TbYGeS (R3m); ML-r2SCAN+rVV10; plasma frequency: 2.35 eV
Au2TaTi2B4 (P21/m); ML-DFT-r2SCAN; plasma frequency: 3.53 eV
GaInAu (P4/nmm); ML-DFT-r2SCAN; plasma frequency: 7.33 eV
AuTi4C2 (Cmcm); ML-DFT-r2SCAN; plasma frequency: 2.92 eV
Au12Pd29In10Ta3 (C2/m); ML-DFT-r2SCAN; plasma frequency: 3.13 eV
AuAl3C (Imma); ML-DFT-r2SCAN; plasma frequency: 4.02 eV
Ni3Hf7 (P63mc); ML-DFT-r2SCAN; plasma frequency: 1.75 eV
La4AsS3 (C2/m); ML-r2SCAN+rVV10; plasma frequency: 4.62 eV